Values estimated by a neural network (not calculations):

crystal	method	electron Schottky barrier [eV]
W(110) on CaCO3(10−14) (calcite structure)	ML-r2SCAN+rVV10 with HSE06 band edges	3.24
film of Bi (0001) on Ta3N5 (110) (pseudobrookite type)	ML-r2SCAN+rVV10 with HSE06 band edges	0.46
Cu3Au(111) on Sr2TiO4(001) (K2NiF4 structure)	ML-r2SCAN+rVV10 with HSE06 band edges	1.04
film of TiN (001) on Al2O3 (01−12) (corundum structure)	ML-r2SCAN+rVV10 with HSE06 band edges	3.33